At room temperature, NH4I0.8Cl0.2O4 has an ML-estimated highest phonon frequency of 3444 cm-1.